Values estimated by a neural network for materials that may not exist (not calculations).

Co2MnSe2S (space group Cmc21) was studied in ML-r2SCAN meta-GGA, where its electron effective mass equals 3.9 m_0.
RbPaAs2O6 (space group R-3) was studied in ML-HSE06 hybrid DFT, where its predicted electronic band gap equals 4.29 eV.